Estimates, from a fitted model

# ML-estimated melting temperature [K]; ML-estimated Debye temperature [kelvins]; ML-estimated highest Γ-point phonon frequency [cm⁻¹]; ML-estimated modulus of compression [gigapascals]
fluorine: 78.0 157 1108 4.0
AuAs(PSe3)2: 737 168 464 27
InHgCl5: 529 132 348 14
chlorine monofluoride: 176 167 644 7.7
MgHgBiS2I3: 824 136 357 23
BaRbI3: 861 110 116 13
AgAsI4: 509 113 195 15
Sr(InGe)2: 972 244 198 51
InAg3Br6: 646 125 206 22
SmF2: 1641 317 328 79
Mn3Ag14Sn4Se18: 981 160 246 43
PdCl4 (I-43m): 379 163 427 15
bismuth diselenide: 925 150 252 34
RbAu4O3: 930 134 580 39
K3LuCl6: 1033 193 276 18
Y6InRu2: 1286 241 199 64